Calculated results with some random noise added

One S atom in place of a host O atom with the O_i defect as its nearest neighbour in monoclinic HfO2 was studied in approximate HSE06 (remark: S_O–O_i(+2) has rearranged away from the named sites), where its stabilization energy of the pair in S_O(+2) + O_i(0) → S_O–O_i(+2) equals 3.37 eV.